# Output of a DFT surrogate for materials that may not exist

an ML model of a dielectric-dependent hybrid + SOC run on junction between BiScO3 and LaBiO3 grown on KTaO3(001) (remark: this method failed a lab check) finished: electron barrier from the first layer into the second = 0.06 eV
ML-r²SCAN run on SrCu3Si2 (C2/m) finished: formation energy = -0.26 eV/atom
ML-r²SCAN run on interface between crystalline WNi and a-HfSiO4, with 4.5 interfacial O atoms per nm² (remark: a learned potential made the glass; this method failed a lab check) finished: effective work function = 4.91 eV
ML-GGA-PBEsol run on Au2 Sr3 Zn1 (Pnma, No. 62), neutral Au vacancy, Au-rich limit finished: formation energy = 1.65 eV
ML-r²SCAN run on amorphous 57ZnO-43SrO (mol%) (remark: a learned potential made the glass) finished: static dielectric constant = 12.9
ML-r2SCAN+rVV10 run on bilayer In2Te5 (space group 15) (remark: this method failed a lab check) finished: work of separation = 0.283 J/m²
ML-r²SCAN run on body-centered cubic Nb, dilute Sn impurity finished: heat of solution from its element = -0.80 eV
an ML model of a dielectric-dependent hybrid + SOC run on KTaO3/La0.5Bi0.5LuO3 on PrScO3(001) (remark: this method failed a lab check) finished: electron barrier from the first layer into the second = 1.22 eV
ML-r²SCAN run on amorphous SiO2/HfO2 with an oxide layer of 75% Nb and 25% Hg (remark: a learned potential made the glass; this method failed a lab check; the HfO2 is largely crystalline) finished: threshold shift = -0.482 V
ML-r2SCAN+rVV10 run on amorphous 61.1HfO2-19.8Al2O3-19.2TiO2 (mol%) (remark: a learned potential made the glass) finished: Young's modulus = 149 GPa
ML-r2SCAN+rVV10 run on rhombohedral GeSb2Te4(0001)/cubic GaN(110) (remark: this method failed a lab check) finished: work of separation = 0.50 J/m²
ML-r2SCAN+rVV10 with HSE06 band edges run on tetragonal LaOCl(001) on tetragonal CuGaS2(101) finished: valence offset (film less substrate) = -2.31 eV
ML-r2SCAN+U and HSE06 run on C4 Ca1 Co3 O12 (C2, No. 5) finished: static dielectric constant = 8.9
ML-r2SCAN with HSE06 band edges run on V3B2 on BAs(110) (remark: this method failed a lab check) finished: electron barrier = 1.30 eV
ML-r²SCAN run on Cu3 Lu1 Pt2 (P6/mmm, No. 191) finished: shear modulus = 66 GPa
ML-r²SCAN run on face-centered cubic Rh, dilute Al impurity finished: heat of solution from its element = -2.01 eV
ML-r2SCAN+rVV10 with HSE06 band edges run on trigonal CaCd2As2(10-11) on cubic NaI(100) finished: valence offset (film less substrate) = 2.43 eV
ML-r2SCAN on a learned potential's paths run on Ba3 Bi6 O3 S12 Sn2 (Pnma, No. 62), S vacancy (V_S) diffusion, ion charge: -2, path: the easiest finished: migration barrier = 0.61 eV
ML-r2SCAN+rVV10 run on La1 Rb1 S4 Sn1 (I-4, No. 82), interchange of one La atom and one Rb atom, charge: 0 finished: energy to exchange two nearby atoms = 1.44 eV
ML-r2SCAN and r2SCAN+rVV10 run on Br4 Ce1 H2 Pu1 (P-6m2, No. 187) finished: static dielectric constant = 9.9
ML-HSE06 + SOC run on junction between In0.25Al0.75As0.75Sb0.25 and AlP0.75As0.25 grown on GaAs(110) (remark: this method failed a lab check) finished: electron barrier from the first layer into the second = -0.06 eV
ML-r2SCAN+rVV10 with HSE06 band edges run on SrCu2GeSe4 (I-42m), interstitial Se (remark: further charges may be stable) finished: transition level above valence band (+1/0) = 0.15 eV
ML-r²SCAN run on La2ScO4Br (P4/mmm) finished: predicted band gap = 4.00 eV
ML-r2SCAN with HSE06 band edges run on B3 Ca4 K1 O9 (Ama2, No. 40), Si substitutional on B, in the growth limit that most favours this defect (remark: further charges may be stable) finished: formation energy with Fermi level in mid gap = 0.93 eV
ML-r²SCAN run on amorphous Zr66W34 (remark: a learned potential made the glass) finished: formation energy = 0.22 eV/atom
ML-r2SCAN+rVV10 run on Pb(001) on a calcium hexaboride-type YB6(111) substrate (remark: this method failed a lab check) finished: work of separation = 0.74 J/m²
ML-r²SCAN run on Yb2Ni12Sb7 (P-6) finished: bulk modulus = 126 GPa
ML-r²SCAN run on Na1 Ra1 S3 Y1 (Cmcm, No. 63) finished: mean electron effective mass = 0.56 m_e
ML-r²SCAN run on Co3 Ga4(112) (I4/mmm, No. 139) finished: surface energy = 1.54 J/m2
ML-r2SCAN+U run on Cr1 F6 Ti1 (P-1, No. 2) (remark: without LO-TO splitting) finished: highest zone-center phonon frequency = 616 cm-1
ML-r2SCAN+U run on rutile TeO2, interchange of one Te atom and one O atom, charge: 0 finished: energy to exchange two nearby atoms = 5.52 eV
ML-r²SCAN run on Ag1 La4 Te12(211) (Cm, No. 8) finished: work function = 4.75 eV